Machine-learning estimates, not calculations

According to ML-estimated r2SCAN, substitutional Sc on the Ta sublattice diffusing with a Ta vacancy in WC-type TaN has a rate-limiting migration barrier of 3.71 eV.
According to estimated r2SCAN, Si-site N with an adjacent Si vacancy in C54 TiSi2 has a migration barrier of 1.17 eV.
At the ML-estimated r2SCAN level, Nb in interstitial configuration in charge state +2 in ZnO (wurtzite) shows a rate-limiting migration barrier of 0.94 eV.
According to estimated r2SCAN, interstitially diffusing Sr carrying total charge +2 in Si (Fd-3m) (diamond-cubic) has a migration barrier of 1.54 eV.
At the surrogate r2SCAN level, bismuth migration by the interstitial mechanism in SiO2 (P3221) (α-quartz, charge +1) shows a diffusion barrier of 0.48 eV.
According to ML-estimated HSE06, Sc(i)(+3) in TiO2 (rutile) has a kinetic barrier to long-range diffusion of 1.03 eV.
According to surrogate r2SCAN, the interstitial Al atom in the +3 charge state in ZrO2 (P21/c) (monoclinic) has a migration barrier of 2.21 eV.
At the ML-estimated r2SCAN level, the O_Ir–V_Ir complex in Ir (fcc) shows a migration barrier of 1.53 eV.